According to ML-r²SCAN+rVV10, Fd-3m MgCu2(111) on P21/c Ba3As14(010) has a dipole-induced potential shift at the interface of -0.3 eV.
At the ML-r²SCAN+U level, Fe1 O9 Ra3 Zr2 (P-3m1, no. 164) shows an ωp,max of 1.1 eV.
At the ML-r2SCAN level, ordered K0.5Na0.5LaVO4 (P21/m, no. 11) shows a hole Fröhlich parameter αh of 8.
At the ML-r2SCAN level, Fe2 Si2 Ti3 (R3m, no. 160) shows a Curie–Weiss temperature of 76 K.
At the ML-r2SCAN level, BaCu2SiO4 (I-42m) shows a hole Fröhlich parameter αh of 5.
According to ML-r²SCAN+rVV10, Y2CuInSe4 (Cmcm) has a hole density-of-states effective mass of 0.7 mₑ.
According to ML-r²SCAN shifted to the HSE06 gap, CsHoBeF6 (P21/m) has a birefringence in the long-wavelength limit of 0.009.
At the ML-r2SCAN level, Pd1 Ru1 Sn2 Y1 (P4/nmm, no. 129) shows a first (lowest) plasmon energy of 14 eV.
According to ML-r2SCAN, Sr2ZnHf6O6N6 (R-3) has a me* in the ab plane of 0.8 mₑ.
According to ML-r2SCAN, CaPdScSn2 (I-4m2) has a DFT+SOC formation energy of -0.7 eV/atom.
At the ML-HSE06 + SOC level, the interface of InAsP (P content 93.75%) with InGaP (In content 93.75%) on InP(001) shows a predicted Eg(InAs0.0625P0.9375) of 1.3 eV.
At the ML-r2SCAN level, Ir1 Pt2 Zr2 (P-3m1, no. 164) shows an atomization energy per atom of 7.0 eV/atom.
According to ML-r2SCAN, Cr6 Pb1 Sn7 (Fmmm, no. 69) has an imaginary part of the interband dielectric function at 0.75 eV of 54.
At the ML-r2SCAN level, Mg1 Mn1 Te2 (R-3m, no. 166) shows an Eg (r2SCAN, no SOC) of 0.9 eV.
At the ML-r²SCAN + SOC level, Co1 O6 Pt1 W1 (P42nm, no. 102) shows a bandgap (r2SCAN, SOC included) of 0.8 eV.
At the ML-r2SCAN level, O6 Se2 Zr1 (Pmn21, no. 31) shows a V/N of 16 Å^3/atom.